Properties predicted by machine learning for real and hypothetical materials (not calculations):

Ho4Si2O7Se3 [#141] | ML-r²SCAN shifted to the HSE06 gap | onset of direct absorption at 10 per μm 4.03 eV
C16H10F2O3 [#2] | ML-r²SCAN+rVV10 shifted to the HSE06 gap | onset of direct absorption at 10 per μm 3.55 eV
SrLa5Cr5TiO18 [P3] | ML-r²SCAN+U shifted to the HSE06 gap | onset of direct absorption at 10 per μm 4.43 eV
N6H7BrS3 [#19] | ML-r²SCAN+rVV10 shifted to the HSE06 gap | onset of direct absorption at 10 per μm 4.24 eV
CaBe2N2 [P-3m1] | ML-r²SCAN shifted to the HSE06 gap | onset of direct absorption at 10 per μm 4.88 eV
Mg5Si2O8F2 [#157] | ML-r²SCAN shifted to the HSE06 gap+SOC | onset of direct absorption at 10 per μm 7.87 eV
C26H20I6 [#2] | ML-r²SCAN+rVV10 shifted to the HSE06 gap | onset of direct absorption at 10 per μm 2.85 eV
Fr2NpI6 [#225] | ML-r²SCAN+U shifted to the HSE06 gap | onset of direct absorption at 10 per μm 2.81 eV